Formula	Symmetry	Functional	Remark	Result
V2ZnSi	P21/m, #11	ML-r²SCAN	-	plasma frequency 1.97 eV
Hg3BiS4Cl	R-3m, #166	ML-r2SCAN and r2SCAN+rVV10	-	static dielectric constant 29.8
Tl in Rh at 450 K	-	ML-r²SCAN	-	free energy of segregation to grain boundaries -0.83 eV
glassy hafnium silicon germanium oxide (Hf0.4Si0.35Ge0.25O2)	-	ML-r2SCAN+rVV10	a learned potential made the glass	formation energy -2.91 eV/atom